A fitted model's guesses (not calculations)

[ML-r2SCAN+rVV10 with HSE06 band edges] Hf(0001) on YF3(001) (β-YF3 structure): n-type Schottky barrier = 3.1 eV
[ML-r2SCAN+rVV10 with HSE06 band edges] Ba (110)/Y2Si2O7 (110) interface: n-type Schottky barrier = 1.1 eV
[ML-r2SCAN+rVV10 with HSE06 band edges] Re (0001)/KCl (110) interface: n-type Schottky barrier = 2.5 eV
[ML-r2SCAN+rVV10 with HSE06 band edges] Cu3Au(111) on LiYF4(101) (scheelite structure): n-type Schottky barrier = 4.4 eV
[ML-r2SCAN+rVV10 with HSE06 band edges] In (101)/SrO (110) interface: n-type Schottky barrier = 1.2 eV
[ML-r2SCAN+rVV10 with HSE06 band edges] Re (0001)/Al-terminated LiAlO2 (101) interface: n-type Schottky barrier = 3.2 eV
[ML-r2SCAN+rVV10 with HSE06 band edges] Ni (001)/SrO-terminated SrTiO3 (001) interface: n-type Schottky barrier = 0.8 eV
[ML-r2SCAN+rVV10 with HSE06 band edges] Ta(110) on NaCl(001) (rock salt structure): n-type Schottky barrier = 2.1 eV
[ML-r2SCAN+rVV10 with HSE06 band edges] CuZn (110)/PbWO4 (101) interface: n-type Schottky barrier = 2.0 eV
[ML-r2SCAN+rVV10 with HSE06 band edges] Ni (111)/Sr2TiO4 (001) interface: n-type Schottky barrier = 0.8 eV
[ML-r2SCAN+rVV10 with HSE06 band edges] CuZn (110)/Zr-terminated SrZrO3 (010) interface: n-type Schottky barrier = 2.1 eV
[ML-r2SCAN+rVV10 with HSE06 band edges] Pb (001)/Hf-terminated SrHfO3 (101) interface: n-type Schottky barrier = 2.6 eV
[ML-r2SCAN+rVV10 with HSE06 band edges] Pb(111) on ZnF2(100) (rutile structure): n-type Schottky barrier = 0.3 eV
[ML-r2SCAN+rVV10 with HSE06 band edges] W (110)/LiYF4 (112) interface: n-type Schottky barrier = 3.9 eV
[ML-r2SCAN+rVV10 with HSE06 band edges] Ag (111)/La-terminated La2SiO5 (010) interface: n-type Schottky barrier = 2.6 eV
[ML-r2SCAN+rVV10 with HSE06 band edges] Mg (0001)/CeO2 (111) interface: n-type Schottky barrier = 0.7 eV
[ML-r2SCAN+rVV10 with HSE06 band edges] Mo (110)/PbO (001) interface: n-type Schottky barrier = 0.6 eV
[ML-r2SCAN+rVV10 with HSE06 band edges] Cr (110)/NaCl (001) interface: n-type Schottky barrier = 1.9 eV
[ML-r2SCAN+rVV10 with HSE06 band edges] Os (0001)/KCl (110) interface: n-type Schottky barrier = 2.9 eV
[ML-r2SCAN+rVV10 with HSE06 band edges] Pd (001)/rutile-type GeO2 (101) interface: n-type Schottky barrier = 1.0 eV
[ML-r2SCAN+rVV10 with HSE06 band edges] NiAl (110)/MgO (001) interface: n-type Schottky barrier = 3.6 eV
[ML-r2SCAN+rVV10 with HSE06 band edges] Cd (0001)/KTaO3 (110) interface: n-type Schottky barrier = -0.5 eV
[ML-r2SCAN+rVV10 with HSE06 band edges] Co (0001)/Pb-terminated PbTiO3 (100) interface: n-type Schottky barrier = 1.1 eV
[ML-r2SCAN+rVV10 with HSE06 band edges] Rh (001)/BaWO4 (101) interface: n-type Schottky barrier = 2.5 eV
[ML-r2SCAN+rVV10 with HSE06 band edges] Ce (001)/PbWO4 (101) interface: n-type Schottky barrier = 0.9 eV
[ML-r2SCAN+rVV10 with HSE06 band edges] CuZn(110) on KTaO3(110) (cubic perovskite structure): n-type Schottky barrier = -0.3 eV
[ML-r2SCAN+rVV10 with HSE06 band edges] CoAl(110) on Si3N4(10−10) (β-silicon nitride structure): n-type Schottky barrier = 3.5 eV
[ML-r2SCAN+rVV10 with HSE06 band edges] Cu (111)/YTaO4 (−111) interface: n-type Schottky barrier = 1.8 eV
[ML-r2SCAN+rVV10 with HSE06 band edges] CuZn (110)/MgO (001) interface: n-type Schottky barrier = 4.0 eV
[ML-r2SCAN+rVV10 with HSE06 band edges] Bi (0001)/CaWO4 (112) interface: n-type Schottky barrier = 1.3 eV
[ML-r2SCAN+rVV10 with HSE06 band edges] Rh (001)/corundum-type Ga2O3 (0001) interface: n-type Schottky barrier = 1.9 eV
[ML-r2SCAN+rVV10 with HSE06 band edges] Tl(0001) on GaN(10−10) (wurtzite structure): n-type Schottky barrier = 1.3 eV